Surrogate-model predictions

formula, theory, remark, work of separation [J/m²]
SrMg(100) [Pm3̄m]/LaAlO₃(110) [Pm3̄m] junction, ML-r2SCAN+rVV10, this method failed a lab check: work of separation, 1.1
CuPd(110) on PtSi(210) (MnP structure), ML-r2SCAN+rVV10, "this method has passed no lab check, and failed one on pairs that react", 3
Im-3m Cr(100) on P42/nmc ZrO2(001), ML-r2SCAN+rVV10, this method failed a lab check: work of separation, 1.63
Ta(100) [Im3̄m]/NbTe₄(100) [P4/mcc] junction, ML-r2SCAN+rVV10, -, 2.8
P-3m1 Ag2F(10-10) on F-43m InSb(100), ML-r2SCAN+rVV10, this method failed a lab check: work of separation, 1.13
Fm-3m PaAs(100) on C2/m Sr2Ru3O10(10-1), ML-r2SCAN+rVV10, -, 4.95
Pm-3n V3Sn(110) on Pm-3m Ni3Si(110), ML-r2SCAN+rVV10, -, 6.24
Pa-3 CoS2(100) on P63mc MoN(10-10), ML-r2SCAN+rVV10, -, 2.06
GaP(110) [F4̄3m]/Sr₂B₂O₅(100) [P2₁/c] junction, ML-r2SCAN+rVV10, -, 0.7
P4132 Nb3Al2C(100) on R-3m LiPb(10-11), ML-r2SCAN+rVV10, -, 2.25
Fm-3m CaS(100) on Pm-3m TlBr(110), ML-r2SCAN+rVV10, -, 0.4
YZn(100) [Pm3̄m]/PtS(001) [P4₂/mmc] junction, ML-r2SCAN+rVV10, this method failed a lab check: work of separation, 3.84
NbSe₂(0001) [P6₃/mmc]/Cu₂CdSiS₄(110) [Pmn2₁] junction, ML-r2SCAN+rVV10, this method failed a lab check: work of separation, 0.34
NdPdBi(110) [F4̄3m]/SrTiO₃(110) [Pm3̄m] junction, ML-r2SCAN+rVV10, -, 1.42
W(100) [Pm3̄n]/GdAlO₃(100) [Pnma] junction, ML-r2SCAN+rVV10, this method failed a lab check: work of separation, 2.32
Y(0001)–lithium niobate-structured LiTaO₃(112̄0) interface, ML-r2SCAN+rVV10, this method failed a lab check: a work of adhesion's change between two substrates, 2.36
Pnma Co2Si(001) on Fm-3m ThGe(100), ML-r2SCAN+rVV10, -, 2.85
P3221 SiO2(01-11) on Pm-3m Ca3BiN(110), ML-r2SCAN+rVV10, -, 2.15
Mo(100) [Im3̄m]/Mo₅Ge₃(100) [I4/mcm] junction, ML-r2SCAN+rVV10, -, 3.72
ZrH₂(101) [I4/mmm]/ZnO(112̄0) [P6₃mc] junction, ML-r2SCAN+rVV10, this method failed a lab check: work of separation, 1.66
ThRh₃(100) [Pm3̄m]/SrTe(100) [Fm3̄m] junction, ML-r2SCAN+rVV10, this method failed a lab check: work of separation, 1.75
Ta₅Si₃(110) [I4/mcm]/Sn(110) [I4₁/amd] junction, ML-r2SCAN+rVV10, -, 2.95
Zr₂Si(101) [I4/mcm]/CdGeAs₂(110) [I4̄2d] junction, ML-r2SCAN+rVV10, this method failed a lab check: work of separation, 2.54
Na(110) [Im3̄m]/CuGaS₂(110) [I4̄2d] junction, ML-r2SCAN+rVV10, this method failed a lab check: work of separation, 1.11
VTc(100) [Pm3̄m]/CrO₂(110) [P4₂/mnm] junction, ML-r2SCAN+rVV10, -, 4.76
Ag₃PO₄(110) [P4̄3n]/KCl(110) [Fm3̄m] junction, ML-r2SCAN+rVV10, -, 0.71
Pmn21 Cu2MgSiSe4(010) on Pc Ag2ZnSiS4(010), ML-r2SCAN+rVV10, -, 0.73
Be(0001)–V-ended A15-structured V₃Si(111) interface, ML-r2SCAN+rVV10, "this method has passed no lab check, and failed one on pairs that react", 3.87
Fm-3m YH2(111) on Pmmn Ag3Sn(001), ML-r2SCAN+rVV10, -, 1.42
TiGa₃(112) [I4/mmm]/YPt₂(110) [Fd3̄m] junction, ML-r2SCAN+rVV10, -, 3.03
V₃Ge(100) [Pm3̄n]/SrTl(111) [Pm3̄m] junction, ML-r2SCAN+rVV10, -, 2.02
Pm-3m PbTiO3(110) on Fd-3m Co3O4(110), ML-r2SCAN+rVV10, -, 2.5